Estimates from a network trained on simulations for known or invented materials (not calculations)

formula & method & remark & modulus of elasticity in tension [GPa] \\
\hline
glassy Ta$_{0.38}$Se$_{0.33}$Te$_{0.29}$ & ML-r2SCAN+rVV10 & a learned potential made the glass & 45.9 \\